A fitted model's guesses for materials that may not exist (not first-principles results).

Calculations on a hexagonal gadolinium indate (11-20)/tetragonal zinc fluoride (100) stack with ML-r²SCAN+rVV10 with HSE06 band edges (remark: 4f levels left out) yield a ΔE_v (GdInO3 relative to ZnF2) of 1.94 eV. With ML-r²SCAN+rVV10, we obtain for B–In–La–O–N glass (20.2 at.% B, 19.8 at.% In, 4.9 at.% La, 30.3 at.% O and 24.8 at.% N) (remark: a learned potential made the glass) an elastic modulus of 86 GPa.